Surrogate-model predictions for possibly hypothetical materials (not calculations).

Calculations on ordered ZnTe$_{0.75}$Se$_{0.25}$ in #121 with ML-r2SCAN+rVV10 yield an incompressibility of 55 GPa.
Calculations on FeMg$_{22}$Ga$_2$O$_{28}$ in #12 with ML-r2SCAN+U yield an incompressibility of 163 GPa.
With ML-DFT-r2SCAN, we obtain for Li$_2$GeTeS$_2$ in #6 an incompressibility of 30 GPa.
With ML-DFT-r2SCAN, we obtain for InZr3N2 in P-6m2 an incompressibility of 166 GPa.
Calculations on BiKRbCs$_2$As in #46 with ML-r2SCAN+rVV10 yield an incompressibility of 12 GPa.
With ML-r2SCAN+U, we obtain for In2AlRh3O7 in Pmmn an incompressibility of 177 GPa.
With ML-r2SCAN+U, we obtain for AcPrCd4O8 in P3m1 an incompressibility of 116 GPa.
With ML-r2SCAN+U, we obtain for Cr$_4$SmLa$_3$O$_{12}$ in #6 an incompressibility of 193 GPa.
Calculations on PdLa$_4$C in #15 with ML-DFT-r2SCAN yield an incompressibility of 38 GPa.
With ML-DFT-r2SCAN, we obtain for VO2Ir in I4/mmm an incompressibility of 255 GPa.
Calculations on LaNaS$_2$ in #166 with ML-r2SCAN+rVV10 yield an incompressibility of 44 GPa.
With ML-r2SCAN+rVV10, we obtain for Sr2ZnSe3 in Pnma an incompressibility of 46 GPa.
Calculations on W$_8$Cu$_5$Zn$_8$Mg$_8$O$_{45}$ in #189 with ML-r2SCAN+U yield an incompressibility of 164 GPa.
With ML-DFT-r2SCAN, we obtain for Sn$_4$Cu$_9$BP$_{20}$S$_4$ in #42 an incompressibility of 84 GPa.
With ML-DFT-r2SCAN, we obtain for Nb$_2$Ta$_4$Sr$_6$N$_3$O$_{15}$ in #123 an incompressibility of 192 GPa.
Calculations on ordered BiS$_{0.5}$Se$_{0.5}$ in #166 with ML-r2SCAN+rVV10 yield an incompressibility of 61 GPa.